About these data: all values are estimated by a machine-learned model of the named method and are neither calculated nor measured. Some random noise has been added.

The ML-r2SCAN+rVV10 prediction for the film-substrate work of separation (including relaxation, with the impurity remaining on the surface where it is more stable) of an interface holding 10.4 atoms/nm² of Cl between Ir(111) and rhenium diboride-structured ReB$_{2}$(10$\bar{1}$0) (remark: this method has passed no lab check, and failed one on pairs that react) is 0.6 J/m2.
In ML-r2SCAN+rVV10, the work of adhesion (energy per area to part the interface into relaxed surfaces, leaving the impurity where the energy is lower) associated with a film of CuZn(110) on TaN(001) (rock salt type) with B at a coverage of 2/3 ML at the interface (remark: this method has passed no lab check, and failed one on pairs that react) is 2.9 J/m2.
Estimated interfacial work of separation (both surfaces relaxed, impurity retained by the one that binds it more strongly) for a film of Pt$_{3}$Sn(111) on rutile-structured MgF$_{2}$(101) with a sheet density of 3.0e14 Mg atoms per cm² at the interface (remark: this method failed a lab check: a work of adhesion's change between two substrates) (ML-r2SCAN+rVV10): about 1.22 J/m2.
Using ML-r²SCAN, we find that the relaxed work of separation for a layer of Zn(0001) on a substrate of W-terminated tungsten carbide-structured WC(0001) with an amount of Si equivalent to 0.33 ML sandwiched between them (remark: not checked against measurements) is 2.1 J/m2.
ML-r2SCAN+rVV10 | the interface between Sb(0001) and ruthenium diboride-structured RuB$_{2}$(110) containing 6.8 Cl atoms per square nanometre (remark: this method has passed no lab check, and failed one on pairs that react) | interfacial work of separation (both surfaces relaxed, impurity retained by the one that binds it more strongly) | about 0.4 J/m2
[ML-r²SCAN] The relaxed work of adhesion for In(101) in contact with TaN(110) (rock salt type) across an interface containing Cr at a dose of 3.7e14 cm^-2 (remark: not checked against measurements) is 2.03 J/m2.
The table lists the ML-r²SCAN relaxed work of adhesion for anti-CdI2-structured Ta$_{2}$C(01$\bar{1}$2) coated with Pd(111), with H at a dose of 1.3e15 cm^-2 at the boundary (remark: not checked against measurements) as 3.2 J/m2.
We report the ML-r²SCAN relaxed film-substrate work of separation for the interface between Ni(111) and ZrO$_{2}$(101) (tetragonal zirconia type) containing a sheet density of 1.1e15 Cl atoms per cm² (remark: not checked against measurements) as about 0.5 J/m2.
If ML-r2SCAN+rVV10 is used for an overlayer of Cr(110) on N-terminated TaN(0001) (tungsten carbide type) with Mn impurities at 1.3e15 cm⁻² at the buried interface (remark: this method has passed no lab check, and failed one on pairs that react), the resulting work of separation is 5.0 J/m2.
Turning to a layer of Bi(0001) on a substrate of rock salt-structured VC(001) with 8.8 atoms of B per square nanometre sandwiched between them (remark: this method has passed no lab check, and failed one on pairs that react), the ML-r2SCAN+rVV10 work of separation amounts to 0.7 J/m2.
[ML-r2SCAN+rVV10] The relaxed separation work for Pb(001) on Ti-terminated 211 MAX-structured Ti$_{2}$AlC(0001) with 1.0e15 O atoms per square centimetre trapped beneath the film (remark: this method has passed no lab check, and failed one on pairs that react) is 0.6 J/m2.
For Bi(0001) on fluorite-structured CoSi$_{2}$(110) with 13.4 F atoms per square nanometre where the two meet (remark: not checked against measurements), we find the ML-r²SCAN relaxed work of separation to be 0.1 J/m2.
Modelling Al(001)/C40-structured TaSi$_{2}$(0001) with H at 0.67 monolayer coverage between film and substrate (remark: not checked against measurements) with ML-r²SCAN, one finds that the relaxed work of separation (impurity left on the energetically preferred surface) is 1.3 J/m2.
For an overlayer of Cu(001) on Ti-terminated aluminium diboride-structured TiB$_{2}$(0001) with 6.3 atoms of H per square nanometre at the buried interface (remark: not checked against measurements), we find the ML-r²SCAN work of separation after relaxation to be 3.1 J/m2.
In the ML-r²SCAN description of Ir(001) on rock salt-structured NaF(001) with an amount of C equivalent to 0.38 ML where the two meet (remark: not checked against measurements), the work of adhesion (energy per area to part the interface into relaxed surfaces, leaving the impurity where the energy is lower) is about 0.4 J/m2.
Density functional theory with ML-r2SCAN+rVV10 puts the relaxed film-substrate work of separation for Nb(110) on delafossite-structured PtCoO$_{2}$(01$\bar{1}$2) with C at 0.44 monolayer coverage trapped beneath the film (remark: this method has passed no lab check, and failed one on pairs that react) at 3.1 J/m2.
In this work, the relaxed work of adhesion for a layer of CuZn(110) on a substrate of Mg-terminated cubic perovskite-structured KMgF$_{3}$(001) with 0.12 ML of C sandwiched between them (remark: not checked against measurements) at the ML-r²SCAN level is 0.4 J/m2.
[ML-r2SCAN+rVV10] The relaxed film-substrate work of separation for In(101) on wurtzite-structured ZnO(11$\bar{2}$0) with H at a coverage of 0.50 ML trapped beneath the film (remark: this method failed a lab check: a work of adhesion's change between two substrates) is 0.8 J/m2.
